# Values estimated by a neural network for materials that may not exist (not first-principles results)

Calculations on the In$_x$Ga$_{1-x}$P (x = 0.4375)/Ge$_{1-x}$Sn$_x$ (x = 0.0625) heterojunction, (110) orientation, at the in-plane lattice constant of GaAs with ML-HSE06 + spin-orbit coupling (remark: this method failed a lab check) yield a ΔE$_v$ (In$_{0.4375}$Ga$_{0.5625}$P relative to Ge$_{0.9375}$Sn$_{0.0625}$) of -1.15 eV.
With ML-r2SCAN, quasi-harmonic to first order, we obtain for Mg2Co (space group P-1) a r²SCAN orientation-averaged coefficient of linear thermal expansion at room temperature of 16.2 ×10⁻⁶ K⁻¹.